Rough figures, taken from calculations and perturbed at random

compound & space group & case & theory & thermodynamic charge transition level (-2/-3) from the valence band [eV] \\
\hline
monoclinic HfO2 & P21/c & calcium replacing a hafnium atom paired with a tungsten atom occupying a hafnium site & approximate HSE06 & 5.5 \\